formula & space group & method & remark & result \\
\hline
β-AlGaO3/β-Al0.5In0.25Ga1.25O3 on β-Al1.5Ga0.5O3(010) & - & an ML model of a dielectric-dependent hybrid+SOC & this method failed a lab check & conduction band offset Ec(β-Al0.5In0.25Ga1.25O3) − Ec(β-AlGaO3) -1.01 eV \\
ZnScBiO4 & No. 160 & ML-DFT (r2SCAN) & - & ion-clamped dielectric constant 5.05 \\